Surrogate-model predictions

Immm Nb₃B₄(001)/R-3m CuRhO₂(10-14) | ML-r2SCAN+rVV10 (remark: this method failed a lab check: work of separation) | work of separation per unit area 4.34 J/m2
Ag(001) on anti-CdI2-structured Ta₂C(01−12) | ML-r2SCAN+rVV10 (remark: this method has passed no lab check, and failed one on pairs that react) | interface separation energy 2.61 J/m2
Cmcm ScGe2(021) on Pm-3m SrTiO3(110) | ML-r2SCAN+rVV10 (remark: this method failed a lab check: work of separation) | work of separation per unit area 1.34 J/m2
P3121 IrGe4(0001) on P4/mmm FePt(101) | ML-r2SCAN+rVV10 | work of separation per unit area 2.77 J/m2
Pnma Pd₃B(001)/Cmcm ZrSi₂(021) | ML-r2SCAN+rVV10 | work of separation per unit area 3.09 J/m2
Fd-3m Pd₁₃Te₃(100)/Im-3m Na(100) | ML-r2SCAN+rVV10 | work of separation per unit area 1.72 J/m2
Fm-3m ScSe(100)/I4₁/a CaWO₄(001) | ML-r2SCAN+rVV10 (remark: this method failed a lab check: work of separation) | work of separation per unit area 1.01 J/m2
Cmcm NiB(111) on P21/m ZrTe3(001) | ML-r2SCAN+rVV10 | work of separation per unit area 0.7 J/m2
Fm-3m Co₂FeAl(110)/P6/mmm ScB₂(10-11) | ML-r2SCAN+rVV10 | work of separation per unit area 3.64 J/m2
Mo(110) on BaF2(110) (fluorite structure) | ML-r2SCAN+rVV10 (remark: this method failed a lab check: a work of adhesion's change between two substrates) | interface separation energy 0.53 J/m2
Im-3m Nb(111) on Fm-3m Pt(111) | ML-r2SCAN+rVV10 | work of separation per unit area 5.02 J/m2
Cmcm TiSi₂(010)/Pm-3m Cu₃Au(110) | ML-r2SCAN+rVV10 | work of separation per unit area 3.57 J/m2
C2/m As2Te3(100) on I4/mmm SnF4(001) | ML-r2SCAN+rVV10 | work of separation per unit area 0.21 J/m2
Pnma Cr₃C₂(001)/P6₃mc ZnO(11-20) | ML-r2SCAN+rVV10 (remark: this method failed a lab check: work of separation) | work of separation per unit area 2.76 J/m2
Pnnm In4Se3(010) on Cmcm Sr3Sn2O7(100) | ML-r2SCAN+rVV10 | work of separation per unit area 0.43 J/m2
I4/mcm Nb5Si3(110) on P3221 SiO2(10-11) | ML-r2SCAN+rVV10 (remark: this method failed a lab check: work of separation) | work of separation per unit area 3.2 J/m2